# A fitted model's guesses for possibly hypothetical materials (not first-principles results)

amorphous Fe0.54Ni0.31P0.15; ML-r2SCAN (remark: a learned potential made the glass); density 7.63 g/cm³
amorphous Fe0.72Hf0.15Co0.13; ML-r2SCAN (remark: a learned potential made the glass); density 9.41 g/cm³
amorphous hafnium scandium silicon oxynitride (Hf0.52Sc0.37Si0.11O0.726N0.726); ML-r²SCAN+rVV10 (remark: a learned potential made the glass); density 7.21 g/cm³
amorphous Si63B37; ML-r2SCAN (remark: a learned potential made the glass); density 4.06 g/cm³
amorphous Co0.72Nb0.14Lu0.14; ML-r2SCAN (remark: a learned potential made the glass); density 9.67 g/cm³
amorphous Co0.55Fe0.21P0.15Ni0.09; ML-r2SCAN (remark: a learned potential made the glass); density 8.06 g/cm³
amorphous Zr67Al33 oxide; ML-r²SCAN+rVV10 (remark: a learned potential made the glass); density 4.89 g/cm³
amorphous Cu0.35Au0.32W0.26Ti0.07; ML-r2SCAN (remark: a learned potential made the glass); density 14.60 g/cm³
amorphous aluminum zirconium lanthanum oxynitride (Al0.59Zr0.28La0.13O0.786N0.569); ML-r²SCAN+rVV10 (remark: a learned potential made the glass); density 4.44 g/cm³
amorphous Al40Ni27Pb27Sr6 oxynitride with 12% N; ML-r²SCAN+rVV10 (remark: a learned potential made the glass); density 5.55 g/cm³
amorphous Ag40Sn31P29 oxide; ML-r²SCAN+rVV10 (remark: a learned potential made the glass); density 5.66 g/cm³
amorphous Zn69Sn22Ge9 oxide; ML-r²SCAN+rVV10 (remark: a learned potential made the glass); density 5.80 g/cm³
amorphous Si0.97B0.03Ox; ML-r²SCAN+rVV10 (remark: a learned potential made the glass); density 2.20 g/cm³
amorphous Si0.83La0.17Ox; ML-r²SCAN+rVV10 (remark: a learned potential made the glass); density 3.03 g/cm³
amorphous Ta0.46Nb0.32Hf0.16Ba0.06Ox; ML-r²SCAN+rVV10 (remark: a learned potential made the glass); density 6.55 g/cm³
amorphous zinc silicon oxynitride (Zn0.62Si0.38O0.661N0.479); ML-r²SCAN+rVV10 (remark: a learned potential made the glass); density 4.22 g/cm³
amorphous Al72Hf22Mo6 oxide; ML-r²SCAN+rVV10 (remark: a learned potential made the glass); density 5.13 g/cm³
amorphous Ag94C6 oxide; ML-r²SCAN+rVV10 (remark: a learned potential made the glass); density 7.41 g/cm³
amorphous Si0.37Ti0.3La0.21Mg0.12Ox; ML-r²SCAN+rVV10 (remark: a learned potential made the glass); density 3.91 g/cm³
amorphous In0.68Mg0.32Ox; ML-r²SCAN+rVV10 (remark: a learned potential made the glass); density 5.96 g/cm³
amorphous La0.29Ta0.27Zr0.26Al0.18Ox; ML-r²SCAN+rVV10 (remark: a learned potential made the glass); density 6.25 g/cm³
amorphous InLaOx (In:La = 55:45); ML-r²SCAN+rVV10 (remark: a learned potential made the glass); density 6.51 g/cm³
amorphous tantalum tellurium oxynitride (Ta0.55Te0.45O1.858N0.278); ML-r²SCAN+rVV10 (remark: a learned potential made the glass); density 6.79 g/cm³
amorphous Ge50Te13Se37; ML-r²SCAN+rVV10 (remark: a learned potential made the glass); density 4.99 g/cm³
amorphous Co0.78Zr0.16B0.06; ML-r2SCAN (remark: a learned potential made the glass); density 8.25 g/cm³
amorphous SnTiOx (Sn:Ti = 64:36); ML-r²SCAN+rVV10 (remark: a learned potential made the glass); density 5.71 g/cm³
amorphous Si65La17Ca10Na8 oxide; ML-r²SCAN+rVV10 (remark: a learned potential made the glass); density 3.26 g/cm³
amorphous Al86Ca9Si5 oxide; ML-r²SCAN+rVV10 (remark: a learned potential made the glass); density 3.06 g/cm³
a-Ge26Ga36Se21Te17; ML-r²SCAN+rVV10 (remark: a learned potential made the glass); density 5.18 g/cm³
amorphous Ta0.61Zn0.17Al0.15Zr0.07Ox; ML-r²SCAN+rVV10 (remark: a learned potential made the glass); density 6.88 g/cm³
amorphous Ti0.39As0.25S0.19Se0.17; ML-r²SCAN+rVV10 (remark: a learned potential made the glass); density 4.40 g/cm³
amorphous silicon barium zirconium oxynitride (Si0.62Ba0.21Zr0.17O0.699N0.727); ML-r²SCAN+rVV10 (remark: a learned potential made the glass); density 4.00 g/cm³